Rough figures, taken from calculations and perturbed at random.

Checked the approximate r2SCAN E(Ge site, interior of Ge) − E(main interface site) for interstitial Cl at the Ge/Si₀.₂₅Ge₀.₇₅(001) interface (1.59×10¹⁴ atoms/cm²) (remark: another sort of site lies lower; the alloy is an ordered stand-in) and got about -0.2 eV.
Approximate r2SCAN energy difference ΔE (As site in the bulk-like region of In₀.₂₅Ga₀.₇₅As minus main interfacial site) for the In₀.₂₅Ga₀.₇₅As/GaAs(001) heterojunction with an interfacial N_As defect (1.56×10¹⁴ atoms/cm²): -0.02 eV.
Question: For interstitial O at the Ge/Si(001) interface (1.69×10¹⁴ atoms/cm²) (remark: a nearly equal site gives another shift), what is the energy of an interstitial at the interface relative to the main interface site in approximate r2SCAN? Answer: about 0.01 eV.
The short answer is that the approximate r2SCAN site energy when replacing a host atom in the third silicon atomic layer, with the main interface site taken as zero for Tl in place of Ge or Si at the interface of Si0.5Ge0.5 on Si(001) (1.69×10¹⁴ per cm²) (remark: the alloy is an ordered stand-in) is 0.19 eV.
Approximate r2SCAN predicts the E_rel of an interstitial in the Si₀.₅Ge₀.₅ interior vs. the main interface site for interstitial chlorine at the interface of Si₀.₅Ge₀.₅ grown on (001)-oriented germanium (1.55×10¹⁴ atoms/cm²) (remark: the alloy is an ordered stand-in) to be about 0.0 eV.
The approximate r2SCAN number for the energy difference ΔE (Ga site in the bulk-like region of Al₀.₅Ga₀.₅As minus main interfacial site) of Mn in place of Al or Ga at the interface of Al0.5Ga0.5As on GaAs(001) (1.56×10¹⁴ per cm²) is about 0.07 eV.
With exchange and correlation described by approximate r2SCAN, the site energy when replacing a host atom in the third silicon atomic layer, with the main interface site taken as zero for the Si₀.₇₅Ge₀.₂₅/Si(110) heterojunction with Sb on an interfacial Ge or Si site (1.19×10¹⁴ atoms/cm²) (remark: the alloy is an ordered stand-in) is -0.01 eV.
Approximate r2SCAN puts the E(Ge site, interior of Ge) − E(main interface site) for substitutional Se on Ge or Si sites at the Si₀.₅Ge₀.₅/Ge(001) interface (1.55×10¹⁴ atoms/cm²) (remark: the alloy is an ordered stand-in) at about 0.18 eV.
For Sc in place of Al or In at the interface of In0.5Al0.5As on InP(001) (1.43×10¹⁴ per cm²), the energy difference ΔE (In site in the bulk-like region of InP minus main interfacial site) expected from approximate r2SCAN is about 0.03 eV.
Modelling B substituting for Ga or In at the In₀.₂₅Ga₀.₇₅As/GaAs(001) interface (1.56×10¹⁴ atoms/cm²) with approximate HSE06, one finds that the energy on the Ga site in the third GaAs atomic layer relative to the main interface site is 0.03 eV.
We report the approximate HSE06 dopant energy on the Ge lattice site in the second Ge atomic layer from the interface, relative to the primary interface site for Sn_Ge or Sn_Si at the Ge/Si₀.₂₅Ge₀.₇₅(001) heterointerface (1.59×10¹⁴ atoms/cm²) (remark: the alloy is an ordered stand-in) as about 0.03 eV.
For Mg substituting for Ga or In at the In₀.₂₅Ga₀.₇₅N/GaN(0001) interface (2.85×10¹⁴ atoms/cm²), the approximate r2SCAN energy difference ΔE (In site in the bulk-like region of In₀.₂₅Ga₀.₇₅N minus main interfacial site) is about -0.02 eV.
Here the energy difference ΔE (Si site in the bulk-like region of Si₀.₅Ge₀.₅ minus main interfacial site) for the Si₀.₅Ge₀.₅/Si(111) heterojunction with In on an interfacial Ge or Si site (1.95×10¹⁴ atoms/cm²) (remark: the alloy is an ordered stand-in) is given by approximate r2SCAN as 0.01 eV.
If approximate r2SCAN is used for Sn substituting for Al or Ga at the Al₀.₅Ga₀.₅As/GaAs(001) interface (1.56×10¹⁴ atoms/cm²), the resulting energy difference ΔE (Al site in the bulk-like region of Al₀.₅Ga₀.₅As minus main interfacial site) is about 0.06 eV.
